Surrogate-model predictions

monoclinic hafnium oxide, vacancy–indium defect pair (V_Hf–In_Hf) | ML-predicted HSE | pair binding energy (isolated defects minus complex) for (In_Hf–V_Hf)[5-] from In_Hf[1-] + V_Hf[4-]: -0.66 eV
cubic Y2O3 (Ia-3), B on Y's site next to Mn on Y's site | ML-predicted HSE (remark: shallow levels aren't counted) | E(1+/0) - E_VBM: 1.8 eV
zinc-blende GaAs (F-43m), Sc on Ga's site next to Zn on Ga's site | ML-HSE | pair binding energy (isolated defects minus complex) for (Sc_Ga–Zn_Ga)[1-] from Sc_Ga[0] + Zn_Ga[1-]: 0.01 eV
2H-molybdenum disulfide (P6_3/mmc, #194), nitrogen–copper defect pair (N_S–Cu_Mo) | ML-HSE | pair binding energy (isolated defects minus complex) for (Cu_Mo–N_S)[1-] from Cu_Mo[0] + N_S[1-]: 0.29 eV
bromellite (beryllium oxide), vanadium in an interstitial position neighboring boron on the beryllium site | ML-predicted HSE | pair binding energy (isolated defects minus complex) for (B_Be–vanadium_i)[0] from B_Be[1-] + vanadium_i[1+]: 3.4 eV
4H-silicon carbide, potassium–carbon defect pair (K_i–C_Si) | surrogate HSE | pair binding energy (isolated defects minus complex) for (C_Si–K_i)[1-] from C_Si[0] + K_i[1+] + 2 e⁻: 0.81 eV
monoclinic zirconia (P2_1/c, #14), Sr_i migration, q = +2 | ML-predicted r²SCAN | migration barrier: 2.22 eV
cubic gallium phosphide, iron–fluorine defect pair (Fe_i–F_P) | surrogate HSE | pair binding energy (isolated defects minus complex) for Fermi energy at mid-gap: 0.86 eV
wurtzite AlN (P63mc), Mo on Al's site next to S on N's site | ML-predicted HSE | pair binding energy (isolated defects minus complex) for (Mo_Al–S_N)[3+] from Mo_Al[2+] + S_N[1+]: -1.12 eV
c-silicon, beryllium–sulfur defect pair (Be_i–S_Si) | ML-estimated HSE | pair binding energy (isolated defects minus complex) for (S_Si–Be_i)[0] from S_Si[0] + Be_i[0]: 1.2 eV
zinc-blende boron nitride, germanium–arsenic defect pair (Ge_B–As_B) | ML-estimated HSE | pair binding energy (isolated defects minus complex) for (As_B–Ge_B)[1+] from As_B[0] + Ge_B[1+]: 0.18 eV
ordered Hf0.5Zr0.5O2 (Pc, #7), zirconium–sulfur defect pair (Zr_Hf–S_O), ordered arrangement of the alloy atoms | ML-estimated HSE | pair binding energy (isolated defects minus complex) for (S_O–Zr_Hf)[2-] from S_O[0] + Zr_Hf[2-]: 0.63 eV
β-gallium oxide, titanium–titanium defect pair (Ti_Ga–Ti_Ga) | ML-estimated HSE | pair binding energy (isolated defects minus complex) for (Ti_Ga–Ti_Ga)[2+] from Ti_Ga[1+] + Ti_Ga[1+]: -0.31 eV
B3 aluminum arsenide, oxygen–sodium defect pair (O_i–Na_Al) | ML-predicted HSE (remark: shallow levels aren't counted) | E(1-/2-) - E_VBM: 0.89 eV
alpha-alumina (R-3c, #167), zirconium–potassium defect pair (Zr_Al–K_Al) | ML-estimated HSE | pair binding energy (isolated defects minus complex) for Fermi energy at the conduction band edge: -0.26 eV
ZrSiO4 (I41/amd), Pt migration by the interstitial mechanism, zircon-type, charge +4 | estimated HSE | migration barrier: 1.46 eV
sinoite (disilicon dinitride oxide), phosphorus–magnesium defect pair (P_O–Mg_Si) | ML-predicted HSE (remark: shallow levels aren't counted) | E_CBM - E(3+/1+): 5.16 eV
β-silicon nitride, chromium–aluminum defect pair (Cr_i–Al_Si) | surrogate HSE | pair binding energy (isolated defects minus complex) for (Al_Si–Cr_i)[2-] from Al_Si[1-] + Cr_i[1-]: -0.31 eV
bixbyite indium oxide, copper–rhenium defect pair (Cu_i–Re_In) | ML-predicted HSE | pair binding energy (isolated defects minus complex) for neutral pair from neutral constituents: 0.4 eV
zinc-blende ZnSe (F-43m, #216), sodium–potassium defect pair (Na_i–K_i) | ML-predicted HSE | pair binding energy (isolated defects minus complex) for (K_i–Na_i)[0] from K_i[1+] + Na_i[1+] + 2 e⁻: -0.2 eV
rutile titanium dioxide (P4_2/mnm, #136), beryllium–silver defect pair (Be_Ti–Ag_Ti) | estimated HSE | pair binding energy (isolated defects minus complex) for neutral pair from neutral constituents: 0.91 eV
zinc-blende cadmium telluride (F-43m, #216), fluorine–silver defect pair (F_i–Ag_Cd) | estimated HSE | pair binding energy (isolated defects minus complex) for (Ag_Cd–F_i)[2-] from Ag_Cd[1-] + F_i[1-]: -0.33 eV
quartz (silica) (P3_221, #154), scandium–arsenic defect pair (Sc_Si–As_O) | ML-estimated HSE | pair binding energy (isolated defects minus complex) for neutral pair from neutral constituents: 3.45 eV
CaF2 (Fm-3m), Na on Ca's site next to interstitial Ni | ML-HSE (remark: shallow levels aren't counted) | E_CBM - E(0/1-): 3.66 eV
rutile tin dioxide (P4_2/mnm, #136), niobium–potassium defect pair (Nb_Sn–K_Sn) | ML-estimated HSE | pair binding energy (isolated defects minus complex) for (K_Sn–Nb_Sn)[1+] from K_Sn[0] + Nb_Sn[1+]: 0.81 eV
zinc-blende boron arsenide (F-43m, #216), Si_i migration, q = +4 | surrogate r²SCAN | migration barrier: 2.59 eV
zinc-blende GaSb (F-43m), B on Ga's site next to W on Ga's site | estimated HSE | pair binding energy (isolated defects minus complex) for (B_Ga–W_Ga)[0] from B_Ga[0] + W_Ga[0]: 0.04 eV
germanium-I, chromium–tin defect pair (Cr_i–Sn_Ge) | ML-predicted HSE | pair binding energy (isolated defects minus complex) for (Sn_Ge–Cr_i)[1+] from Sn_Ge[0] + Cr_i[1+]: 0.08 eV
alpha-gallium nitride, chromium–nitrogen defect pair (Cr_i–N_Ga) | ML-predicted HSE | pair binding energy (isolated defects minus complex) for Fermi energy at the conduction band edge: 3.36 eV